Properties predicted by machine learning for possibly hypothetical materials (not first-principles results):

With ML-r2SCAN+rVV10 with HSE06 band edges, we obtain for K<sub>Ba</sub> in Ba<sub>2</sub>CaBi<sub>2</sub> (Cmc2<sub>1</sub>, orthorhombic) (optimal growth conditions for forming the defect) (remark: further charges may be stable) an E<sub>form</sub> (E<sub>F</sub> at midgap) of 0.7 eV.

With ML-r2SCAN with HSE06 band edges, we obtain for Br<sub>S</sub> in Be<sub>3</sub>SeS<sub>2</sub> (Cc, monoclinic) (optimal growth conditions for forming the defect) (remark: further charges may be stable) an E<sub>form</sub> (E<sub>F</sub> at midgap) of 0.8 eV.

Calculations on K on Ba's site in Ba2GeTe2Se2 (P21/m) (in the growth that favours it most) with ML-r2SCAN+rVV10 with HSE06 band edges (remark: further charges may be stable) yield an E<sub>form</sub> (E<sub>F</sub> at midgap) of -0.1 eV.

Calculations on F<sub>O</sub> in Mg<sub>2</sub>(SO<sub>4</sub>)S (I-42d, tetragonal) (optimal growth conditions for forming the defect) with ML-r2SCAN with HSE06 band edges (remark: further charges may be stable) yield an E<sub>form</sub> (E<sub>F</sub> at midgap) of 1.7 eV.

With ML-r2SCAN with HSE06 band edges, we obtain for As<sub>O</sub> in CuScO<sub>2</sub> (R-3m, rhombohedral) (optimal growth conditions for forming the defect) (remark: further charges may be stable) an E<sub>form</sub> (E<sub>F</sub> at midgap) of 5.7 eV.

Calculations on Mg<sub>Al</sub> in AlNbO<sub>4</sub> (C2/m, monoclinic) (optimal growth conditions for forming the defect) with ML-r2SCAN with HSE06 band edges (remark: further charges may be stable) yield an E<sub>form</sub> (E<sub>F</sub> at midgap) of 0.9 eV.

With ML-r2SCAN with HSE06 band edges, we obtain for S<sub>i</sub> in BeS (P6<sub>3</sub>mc, hexagonal) (optimal growth conditions for forming the defect) (remark: further charges may be stable) an E<sub>form</sub> (E<sub>F</sub> at midgap) of 4.2 eV.

Calculations on Y<sub>Ca</sub> in Ca<sub>2</sub>BiF (P2<sub>1</sub>/c, monoclinic) (optimal growth conditions for forming the defect) with ML-r2SCAN+rVV10 with HSE06 band edges (remark: further charges may be stable) yield an E<sub>form</sub> (E<sub>F</sub> at midgap) of 0.3 eV.

Calculations on Se vacancy in Nb2Ni3Se8 (Pbam) (in the growth that favours it most) with ML-r2SCAN with HSE06 band edges (remark: further charges may be stable) yield an E<sub>form</sub> (E<sub>F</sub> at midgap) of 1.3 eV.

With ML-r2SCAN with HSE06 band edges, we obtain for O<sub>Na</sub> in NaLaPdO<sub>3</sub> (C2/m, monoclinic) (optimal growth conditions for forming the defect) (remark: further charges may be stable) an E<sub>form</sub> (E<sub>F</sub> at midgap) of 1.9 eV.

Calculations on Ti<sub>i</sub> in Ca<sub>3</sub>Ti<sub>2</sub>O<sub>7</sub> (I4/mmm, tetragonal) (optimal growth conditions for forming the defect) with ML-r2SCAN with HSE06 band edges (remark: further charges may be stable) yield an E<sub>form</sub> (E<sub>F</sub> at midgap) of -2.7 eV.

With ML-r2SCAN with HSE06 band edges, we obtain for interstitial H in Ca4Ta2O9 (P21/c) (in the growth that favours it most) (remark: further charges may be stable) an E<sub>form</sub> (E<sub>F</sub> at midgap) of 0.6 eV.

Calculations on In<sub>i</sub> in Zn<sub>2</sub>TaN<sub>3</sub> (Cmc2<sub>1</sub>, orthorhombic) with an ML model of the study of a defect (r2SCAN, against HSE06's band edges, with one trapped carrier's self-interaction removed) (remark: further charges may be stable) yield a defect formation enthalpy at mid-gap E<sub>F</sub> under the growth conditions most favourable to the defect of 4.1 eV.

Calculations on Pm on Ba's site in Ba2MgN2 (I4/mmm) (in the growth that favours it most) with ML-r2SCAN with HSE06 band edges (remark: further charges may be stable) yield an E<sub>form</sub> (E<sub>F</sub> at midgap) of -0.2 eV.

Calculations on dysprosium replacing tellurium in HgTe (No. 154) (in the growth that favours it most) with ML-r2SCAN+rVV10 with HSE06 band edges (remark: further charges may be stable) yield an E<sub>form</sub> (E<sub>F</sub> at midgap) of 1.9 eV.

Calculations on O<sub>Te</sub> in ordered CuGa<sub>0.5</sub>Al<sub>0.5</sub>Te<sub>2</sub> (I-4, tetragonal) (optimal growth conditions for forming the defect) with ML-r2SCAN+rVV10 with HSE06 band edges (remark: further charges may be stable) yield an E<sub>form</sub> (E<sub>F</sub> at midgap) of 3.1 eV.